Estimated by a model fitted to DFT

3C-SiC, nearest-neighbor pair of a Be atom at an interstitial site and a N atom occupying a C site | estimated HSE06 | binding energy evaluated at the valence band's top: -1.11 eV
corundum (Al2O3), Na_Al-H_i pair | ML-estimated HSE06 | binding energy (positive if they attract) (Fermi level at the valence band's top): 0.28 eV
ferroelectric orthorhombic HfO2, nearest-neighbor pair of an oxygen interstitial and magnesium at a hafnium site | surrogate HSE06 | binding energy of the -2 complex: 0.54 eV
wurtzite GaN (P63mc), Mn on Ga's site next to Mn on Ga's site | ML-predicted HSE06 | binding energy of the -2 complex: -0.23 eV